Surrogate-model predictions for real and hypothetical materials (not first-principles results)

ML-r2SCAN+rVV10 with HSE06 band edges gives a film of P-4m2 InGaP2(100) [zincblende (110)] on P2_1 Te2O5(001) an Ev(film) - Ev(substrate) of 2.53 eV.